In place of calculations or measurements, all entries below give a machine-learned model's estimate of what the named method would yield. Some random noise has been added.

The surrogate HSE06 value of the binding energy (positive if they attract) (between neutral defects) for the Cu_i–Cd_Si center in diamond cubic Si (Fd-3m) is about 1.56 eV.
With exchange and correlation described by surrogate HSE06, the complex binding energy for neutral defects (positive if bound) for the Sn–Cl complex (Sn(In)–Clᵢ) in CuAu-type In₀.₅Ga₀.₅As (ordered alloy) is 0.36 eV.
Within the surrogate r2SCAN+rVV10 approximation, the work of separation after relaxation for an interface holding a sheet density of 4.8e14 C atoms per cm² between Bi(0001) and polar orthorhombic hafnia-type HfO2(110) (remark: this method failed a lab check: a work of adhesion's change between two substrates) takes the value 0.4 J m⁻².
The table lists the surrogate HSE06 E_bind (neutral defects, positive means attraction) for Cr on Si's site next to Li on Ge's site in zinc-blende SiGe (F-43m, an ordered alloy) as about 2.12 eV.
In the surrogate r2SCAN+rVV10 description of W(110)/Sc2O3(110) with N at a dose of 8.8e14 cm^-2 between film and substrate (remark: this method failed a lab check: a work of adhesion's change between two substrates), the interfacial work of separation (both surfaces relaxed, impurity retained by the one that binds it more strongly) is 1.56 J m⁻².
The table lists the surrogate HSE06 E_bind (positive = bound) for neutral defects for the Cl–Si complex (Cl_N–Si_N) in c-boron nitride as about 3.73 eV.
For Bi occupying one Si site at the plane of contact between Pt2Si (ThH2 type) and SiGe(100) (remark: an idealized interface), we find the surrogate r2SCAN segregation energy (negative when the best interface site is more stable than a site inside the semiconductor) to be 0.2 eV.
Here the pairing energy (positive = bound) for neutral defects for a zirconium–carbon defect pair (Zr_i–C_O) in quartz-type germanium(IV) oxide is given by surrogate HSE06 as about 3.9 eV.
For reference, the surrogate r2SCAN+rVV10 film-substrate work of separation (including relaxation, with the impurity remaining on the surface where it is more stable) for Ca(111) in contact with Ti-ended Ti2AlC(0001) across an interface containing H at a dose of 1.3e15 cm^-2 (remark: this method has passed no lab check, and failed one on pairs that react) is 1.4 J m⁻².
Applied to the defect in diamond cubic Si made by adding Au at an interstitial site to a complex of one vacancy and four C on adjoining lattice sites, surrogate HSE06 gives the trap binding energy (last interstitial only, all species neutral, positive if trapped) as about 3.92 eV.
Property: relaxed work of separation (impurity left on the energetically preferred surface); system: the Ta(110)/Ti5Si3(10-10) junction incorporating an amount of S equivalent to 0.40 ML (remark: this method has passed no lab check, and failed one on pairs that react); surrogate r2SCAN+rVV10 value: 2.3 J m⁻².
The surrogate HSE06 data give the total vacancy-dopant binding energy for a cluster of two N and two Be substituted next to a vacancy in diamond cubic elemental silicon (Fd-3m) (remark: all defects neutral) as 7.7 eV.
According to surrogate HSE06, the binding energy E$_{b}$ (neutral pair from neutral constituents, energy released on pairing) for the complex formed by B substituting for In and Ta substituting for Ga in monoclinic InGaZnO$_{4}$ (P2/m, ordered alloy structure) equals about 0.8 eV.
Checked the surrogate r2SCAN+rVV10 interfacial work of separation (both surfaces relaxed, impurity retained by the one that binds it more strongly) for the CuAu(101)/Cu2O(111) interface with H at a dose of 7.5e14 cm^-2 (remark: this method failed a lab check: a work of adhesion's change between two substrates) and got 1.4 J m⁻².
Note that the surrogate r2SCAN interfacial dopant segregation energy for an interstitial vanadium atom at an interface site in the ZrNi3/Si(100) stack (remark: an idealized interface) is -2.0 eV.
For the segregation energy (final minus initial energy as the dopant leaves the semiconductor interior for the best interface site) of Mg occupying one Si site in the interfacial region of HfN (rock salt)/Si(100) (remark: an idealized interface), surrogate r2SCAN yields -3.04 eV.
